# Learned estimates of DFT results for known or invented materials

At the ML-r2SCAN level, CrNi2Pt (space group P4/mmm) shows a resistivity–mean free path product along the best axis of 7.6 ×10⁻¹⁶ Ω m². At the ML-r2SCAN level, Co1 N1 Ti2 (space group Cmcm, orthorhombic) shows a resistivity–mean free path product along the best axis of 12.0 ×10⁻¹⁶ Ω m². According to ML-r2SCAN, Ir3 Sn4 Sr2 Zn1 (space group R-3m, rhombohedral) has a resistivity–mean free path product along the best axis of 12.2 ×10⁻¹⁶ Ω m². At the ML-r2SCAN level, Be1 Ga4 Pd1 (space group P4/mmm, tetragonal) shows a resistivity–mean free path product along the best axis of 10.3 ×10⁻¹⁶ Ω m². At the ML-r2SCAN level, Al2 In6 Pr5 Tl3 Zr8 (space group Cmcm, orthorhombic) shows a resistivity–mean free path product along the best axis of 25.1 ×10⁻¹⁶ Ω m². According to ML-r2SCAN, Sb1 Y4 (space group Imma, orthorhombic) has a resistivity–mean free path product along the best axis of 29.0 ×10⁻¹⁶ Ω m². At the ML-r2SCAN level, Ag1 Ge4 Ta3 Y2 (space group P-4m2, tetragonal) shows a resistivity–mean free path product along the best axis of 21.5 ×10⁻¹⁶ Ω m². At the ML-r2SCAN level, Ba1 Ca6 Mg2 (space group P4/mmm, tetragonal) shows a resistivity–mean free path product along the best axis of 17.4 ×10⁻¹⁶ Ω m². At the ML-r2SCAN level, ordered SrSi0.375Sn1.125Ge0.5Ag2 (space group P-4m2, tetragonal) shows a resistivity–mean free path product along the best axis of 16.1 ×10⁻¹⁶ Ω m². At the ML-r2SCAN level, Ba2 Cu2 Y1 (space group P4/mbm, tetragonal) shows a resistivity–mean free path product along the best axis of 23.5 ×10⁻¹⁶ Ω m². According to ML-r2SCAN, Sn2 V1 Zn1 (space group I-4m2, tetragonal) has a resistivity–mean free path product along the best axis of 23.9 ×10⁻¹⁶ Ω m². According to ML-r2SCAN, Co2 Ga1 Ti2 (space group Immm, orthorhombic) has a resistivity–mean free path product along the best axis of 9.5 ×10⁻¹⁶ Ω m². According to ML-r2SCAN, Ag5 Ni2 (space group C2/c, monoclinic) has a resistivity–mean free path product along the best axis of 11.8 ×10⁻¹⁶ Ω m². According to ML-r2SCAN, Cu1 Ir2 Ni3 (space group R32, rhombohedral) has a resistivity–mean free path product along the best axis of 9.2 ×10⁻¹⁶ Ω m². At the ML-r2SCAN level, Fe1 Ge8 Sc3 Zr6 (space group C2/m, monoclinic) shows a resistivity–mean free path product along the best axis of 30.2 ×10⁻¹⁶ Ω m². According to ML-r2SCAN, La3AgAu3Si2 (space group P-62m) has a resistivity–mean free path product along the best axis of 21.6 ×10⁻¹⁶ Ω m².